As discussed, the ML-estimated elastic constant C11 of GaMnRh2 is 249 GPa.
Slide 4: Sr3Yb2O6 at a glance
ML-estimated elastic constant C11: 180 GPa